Surrogate-model predictions

Si-I, V(Si)-Cr(i) pair by ML-HSE -> association energy for V(Si)[2-] + Cr(i)[+] -> (V(Si)–Cr(i))[-] (positive means attraction) 2.68 eV
BN in F-43m, Al on B's site next to Zn on B's site by ML-HSE -> association energy for Al(B)[0] + Zn(B)[+] -> (Al(B)–Zn(B))[+] (positive means attraction) 0.11 eV
zinc-blende AlAs in F-43m, Mg on Al's site next to interstitial Co by estimated HSE -> association energy for neutral pair from neutral constituents (positive means attraction) 2.55 eV
2H-MoS2 in P6_3/mmc, Y(Mo)-Cl(i) pair by estimated HSE -> association energy for neutral pair from neutral constituents (positive means attraction) 1.88 eV